Learned estimates of DFT results for materials that may not exist (not simulated directly):

crystal & symmetry & case & functional & remark & result \\
\hline
1L MoSe$_2$ in contact with TaS$_2$ & - & - & ML-r²SCAN+rVV10 & - & unrelaxed work of separation 0.35 J/m² \\
AgGaSeTe & Cc & V$_{\mathrm{Ag}}^{×}$, Ag-rich & ML-r²SCAN+rVV10 & - & formation energy 0.36 eV \\
YEr$_3$S$_6$(30$\bar{1}$) & P2$_1$/m & from the bulk band edges & ML-r2SCAN & 4f levels left out & ionization energy 6.41 eV \\
YF3 & P-3c1 & Eu on Y's site & ML-HSE06 & further charges may be stable & transition level above valence band (+1/0) 2.12 eV \\
tetragonal TiAl(110) on cubic AlSb(100) & - & - & ML-r²SCAN+rVV10 with HSE06 band edges & this method failed a lab check & electron barrier 1.12 eV \\
ZnCd$_3$Fe$_4$Te$_6$Se$_2$ & P$\bar{3}$m1 & - & ML-r²SCAN+rVV10 & - & mean linear thermal expansion at 300 K 9.4 ppm/K \\
fcc indium metal & - & dilute Ta solute & ML-r2SCAN & - & heat of solution from its element 1.82 eV \\
interface of In$_{0.125}$Al$_{0.3125}$Ga$_{0.5625}$N with In$_{0.0625}$Al$_{0.0625}$Ga$_{0.875}$N, strained to AlN (0001) & - & - & ML-HSE06+SOC & this method failed a lab check & electron barrier from the first layer into the second -0.06 eV \\
Zr$_3$O$_3$N$_2$ & Cm & H$_{\mathrm{i}}$, in the growth that favours it most & ML-r²SCAN with HSE06 band edges & further charges may be stable & formation energy with Fermi level in mid gap 0.74 eV \\
CuEr₆S₈ & Fm-3m & - & ML-PBEsol & - & phonon-limited resistivity at 300 K 29.4 μΩ cm \\
TiGa$_3$(150) & Cmcm & - & ML-r2SCAN & - & work function 4.31 eV \\
Sr$_6$Al$_{12}$SiPd$_3$Pt$_{12}$ & R$\bar{3}$m & - & ML-r2SCAN & - & plasma frequency 3.78 eV \\
La$_2$MgO$_4$ & P4$_2$/ncm & - & ML-r²SCAN+U & - & shear modulus 65 GPa \\
1L SnS in contact with Zn(0001) & - & - & ML-r²SCAN+rVV10 & - & unrelaxed work of separation 0.54 J/m² \\
amorphous SiO$_2$–HfO$_2$ dielectric stack incorporating a layer of Ra–La–O with cation fractions of 75% Ra and 25% La & - & - & ML-r2SCAN & a learned potential made the glass; this method failed a lab check; the HfO2 is largely crystalline & threshold shift -1.025 V \\
PdNb$_3$B$_8$ & P6/mmm & - & ML-r²SCAN, quasi-harmonic to first order & - & mean linear thermal expansion at 300 K by r2SCAN 6.7 10⁻⁶/K \\
V4WMn3 & P4/mmm & (111) surface & ML-r2SCAN & - & work function 4.11 eV \\
interface of Ga$_{0.125}$In$_{0.875}$As with Ga$_{0.75}$In$_{0.25}$Sb, strained to InP (001) & - & - & ML-HSE06+SOC & this method failed a lab check & electron barrier from the first layer into the second 0.87 eV \\
HgMn3Cl8 & R-3m & - & ML-r²SCAN+U & - & predicted band gap 2.49 eV \\
Sc6Mg2O & Fm-3m & - & ML-r2SCAN & - & phonon-limited resistivity at 300 K 81 μΩ cm \\
Fm-3m BaF2(110) on Fm-3m Mg2Sn(111) & - & - & ML-r²SCAN+rVV10 with HSE06 band edges & - & valence offset (film less substrate) -7.05 eV \\
KPaCl$_5$ & C2/c & - & ML-r²SCAN+rVV10 & - & electron effective mass 20.9 electron masses \\
melt-quenched amorphous silver-antimony-phosphorus-selenium (28 at.% Ag, 17 at.% Sb, 16 at.% P and 39 at.% Se) & - & - & ML-r²SCAN+rVV10 & a learned potential made the glass & formation energy -0.04 eV/atom \\